| Formula | Symmetry | Theory | Solar energy absorption of an opaque layer [%] |
|---|---|---|---|
| MoSc12Ge3 | P4/mmm | ML-DFT (r2SCAN) | 44.8 |
| As6Ni7Zr4 | Im-3m | ML-DFT (r2SCAN) | 46.5 |
| Cu2AgZn3 | Immm | ML-DFT (r2SCAN) | 18.5 |
| ZrInGaSi | Pmmm | ML-DFT (r2SCAN) | 32.3 |
| Co13Ga9 | C2/m | ML-DFT (r2SCAN) | 39.8 |
| CsO2S2V2Zr3 | P4/mmm | ML-r²SCAN+rVV10 | 59.8 |
| Cu2InNRh | P4/mmm | ML-DFT (r2SCAN) | 48.6 |
| BSbTi | P4/nmm | ML-r²SCAN+rVV10 | 46.3 |
| CaLaMg2 | P4/mmm | ML-DFT (r2SCAN) | 38.8 |
| NiY2Zn | I-4m2 | ML-DFT (r2SCAN) | 41.1 |
| YAg2Se3 | C2/m | ML-DFT (r2SCAN) | 69.9 |
| GaInLaRhTe | Cmcm | ML-r²SCAN+rVV10 | 51.2 |
| ScNbOsCo | P4mm | ML-DFT (r2SCAN) | 46.3 |
| Ca2Ge4Pd3Ti | P-4m2 | ML-DFT (r2SCAN) | 41.4 |
| NbPdY2 | Fm-3m | ML-DFT (r2SCAN) | 39.3 |
| Nb4AuZn5 | C2/m | ML-DFT (r2SCAN) | 41.0 |
| AuCr5Sc2 | C2/m | ML-DFT (r2SCAN) | 46.9 |
| CaSc2Si2 | Pmmn | ML-DFT (r2SCAN) | 53.9 |
| Bi3Ga8Sn | P3m1 | ML-DFT (r2SCAN) | 15.2 |
| Au2InZn3 | P4/mmm | ML-DFT (r2SCAN) | 15.0 |
| CaCs5N3 | Cmcm | ML-DFT (r2SCAN) | 77.0 |
| AsCu2P2SnZr2 | P-4m2 | ML-DFT (r2SCAN) | 45.9 |
| As5La6S | C2/m | ML-DFT (r2SCAN) | 67.1 |
| Ga4IrZn | Cmcm | ML-DFT (r2SCAN) | 36.4 |
| GeN6Rh12 | R-3m | ML-DFT (r2SCAN) | 37.4 |
| Co9Pt9Rh4Ta2 | P4/mmm | ML-DFT (r2SCAN) | 33.8 |
| Mg2CuAu8 | Immm | ML-DFT (r2SCAN) | 23.2 |
| GaIrYZn4 | Amm2 | ML-DFT (r2SCAN) | 40.6 |
| Ag9Ir6Rh7Sc | P63/mmc | ML-DFT (r2SCAN) | 29.4 |
| AuCo8Mg2Rh8 | Cm | ML-DFT (r2SCAN) | 32.3 |
| AgAsZn | Aem2 | ML-DFT (r2SCAN) | 58.0 |
| CdDy4Mn | F-43m | ML-DFT (r2SCAN) | 42.1 |